LiCaOsPbO₈ [Cmcm, No. 63] / ML-r²SCAN / bulk resistivity at room temperature: 80 μΩ·cm
Cr₃Sb₂Se₃S [Pmm2, No. 25] / ML-PBEsol + SOC / bulk resistivity at room temperature: 68 μΩ·cm
Sc4STe3 [Pm-3m] / ML-r²SCAN / bulk resistivity at room temperature: 75 μΩ·cm
YMg₄ZnAg₆Pd₆ [Cm, No. 8] / ML-r²SCAN / bulk resistivity at room temperature: 8.0 μΩ·cm
P₃Pd₄SeI₄ [P4₂/mmc, No. 131] / ML-r²SCAN / bulk resistivity at room temperature: 59 μΩ·cm
PaPt2Sn [P21/m] / ML-r²SCAN / bulk resistivity at room temperature: 54 μΩ·cm
SrSbAs [P21/m] / ML-PBEsol + SOC / bulk resistivity at room temperature: 61 μΩ·cm
Ag₃Au₆Zn [P2₁/m, No. 11] / ML-PBEsol / bulk resistivity at room temperature: 5.4 μΩ·cm
La₈Ir [I4/mmm, No. 139] / ML-PBEsol / bulk resistivity at room temperature: 115 μΩ·cm
Y₅CdTe₄ [I4/m, No. 87] / ML-r²SCAN / bulk resistivity at room temperature: 53 μΩ·cm
Pm₄Sn₃Ir [C2/m, No. 12] / ML-r²SCAN / bulk resistivity at room temperature: 117 μΩ·cm
Y3B [Pnna] / ML-r²SCAN / bulk resistivity at room temperature: 170 μΩ·cm
La₈Zn₃Cr₁₄ [I4̄2m, No. 121] / ML-r²SCAN / bulk resistivity at room temperature: 203 μΩ·cm
Co15Ag2Au3 [P63/mmc] / ML-PBEsol / bulk resistivity at room temperature: 6.6 μΩ·cm
Al2ZrN3 [Pmma] / ML-r²SCAN / bulk resistivity at room temperature: 26.6 μΩ·cm
La₁₅SiTe₂₀ [Imm2, No. 44] / ML-r²SCAN / bulk resistivity at room temperature: 130 μΩ·cm
Ni₂Ge [P6₃, No. 173] / ML-r²SCAN / bulk resistivity at room temperature: 23.6 μΩ·cm
Sc3Ni6Ge2 [Im-3m] / ML-r²SCAN / bulk resistivity at room temperature: 73 μΩ·cm
YP₂ [Pnma, No. 62] / ML-r²SCAN / bulk resistivity at room temperature: 60 μΩ·cm
YbTmZn₅H₃Au [Pm3̄m, No. 221] / ML-PBEsol + SOC / bulk resistivity at room temperature: 22.0 μΩ·cm
Mg₃Mo₂Al₁₈ [Fd3̄m, No. 227] / ML-r²SCAN / bulk resistivity at room temperature: 58 μΩ·cm
WTc [Cmmm, No. 65] / ML-PBEsol / bulk resistivity at room temperature: 11.2 μΩ·cm
Sc₃SiSnS [Immm, No. 71] / ML-r²SCAN / bulk resistivity at room temperature: 30.6 μΩ·cm
Pt₄Au₅ [I4/mmm, No. 139] / ML-r²SCAN / bulk resistivity at room temperature: 6.8 μΩ·cm